Within ML-r2SCAN+rVV10, monoclinic SrH2Cl2 (C2/m, no. 12) is found to have a mean electron mass of 0.86 electron masses.

monoclinic C7H8ClN3O4 (Cc, no. 9) was studied in ML-r2SCAN+rVV10, where its mean electron mass equals 8.2 electron masses.

Within ML-r2SCAN, tetragonal YScO2S (P4mm, no. 99) is found to have a mean electron mass of 0.89 electron masses.

Within ML-r2SCAN, triclinic Cd8Ga8BiP7S8 (P1, no. 1) is found to have a mean electron mass of 0.130 electron masses.

Within ML-r2SCAN+rVV10, triclinic BaNa2Zn2CSe2S4 (P-1, no. 2) is found to have a mean electron mass of 0.91 electron masses.

Within ML-r2SCAN+rVV10, tetragonal Fr3K9Tl2In4Br18 (I-4, no. 82) is found to have a mean electron mass of 1.11 electron masses.

triclinic Ba3SrLa4Ag4Te12 (P-1, no. 2) was studied in ML-r2SCAN+rVV10, where its mean electron mass equals 0.69 electron masses.

SrCa3O4 (P-62c) was studied in ML-HSE06 with spin-orbit coupling where it matters, over all directions, where its mean electron mass equals 0.62 electron masses.

orthorhombic SiAs2 (Pnma, no. 62) was studied in ML-r2SCAN+rVV10, where its mean electron mass equals 0.33 electron masses.

orthorhombic Mg(XeF2)5(AsF6)2 (Fmmm, no. 69) was studied in ML-r2SCAN, where its mean electron mass equals 1.57 electron masses.

HgGa2S2 (P-3m1) was studied in ML-r2SCAN+rVV10, where its mean electron mass equals 0.262 electron masses.

monoclinic K10Rb5Tc3O18 (C2/c, no. 15) was studied in ML-r2SCAN, where its mean electron mass equals 6.2 electron masses.